Estimates for ideal, clean interfaces

{"compound": "KLaTe2 (0001) [R-3m]/ZnF2 (100) [P4_2/mnm] interface", "method": "estimated r²SCAN+rVV10", "W_sep [J/m^2]": 0.27}
{"compound": "Ti3Al (0001) [P6_3/mmc]/Fe3Si (111) [Fm-3m] interface", "method": "estimated r²SCAN+rVV10", "W_sep [J/m^2]": 3.86}
{"compound": "I4/mcm Co2B(211) on Cmcm TiSi2(010)", "method": "estimated r²SCAN+rVV10", "W_sep [J/m^2]": 4.22}
{"compound": "Mo3Ga (111) [Pm-3n]/Zr5Te6 (10-10) [P-3m1] interface", "method": "estimated r²SCAN+rVV10", "W_sep [J/m^2]": 2.71}
{"compound": "Rh (110) [Fm-3m]/KMgF3 (100) [Pm-3m] interface", "method": "estimated r²SCAN+rVV10", "remark": "this method failed a lab check: work of separation", "W_sep [J/m^2]": 0.84}
{"compound": "Sc (0001) on a V-terminated VB2 (0001) substrate", "method": "estimated r²SCAN+rVV10", "remark": "this method has passed no lab check, and failed one on pairs that react", "W_sep [J/m^2]": 3.76}
{"compound": "Cmcm ZrGe2(010) on I-42d AgInTe2(110)", "method": "estimated r²SCAN+rVV10", "remark": "this method failed a lab check: work of separation", "W_sep [J/m^2]": 1.31}
{"compound": "Ni3Sn4 (100) [C2/m]/AgAlSe2 (110) [I-42d] interface", "method": "estimated r²SCAN+rVV10", "remark": "this method failed a lab check: work of separation", "W_sep [J/m^2]": 1.39}
{"compound": "Mg (0001) on a NiGe (011) substrate", "method": "estimated r²SCAN+rVV10", "remark": "this method has passed no lab check, and failed one on pairs that react", "W_sep [J/m^2]": 1.92}
{"compound": "Sr4As2O (001) [I4/mmm]/MgSc2S4 (100) [Fd-3m] interface", "method": "estimated r²SCAN+rVV10", "W_sep [J/m^2]": 0.72}
{"compound": "Ag (111) [Fm-3m]/NdB3O6 (10-1) [C2/c] interface", "method": "estimated r²SCAN+rVV10", "remark": "this method failed a lab check: work of separation", "W_sep [J/m^2]": 0.54}
{"compound": "SrGeO3 (11-1) [C2/c]/LiCl (100) [Fm-3m] interface", "method": "estimated r²SCAN+rVV10", "W_sep [J/m^2]": 0.49}